Q: What does ML-r2SCAN meta-GGA give for a Cd3Ca gate on a-Al2O3 (remark: a learned potential made the glass; this method failed a lab check)?
A: The EWF is 3.41 eV.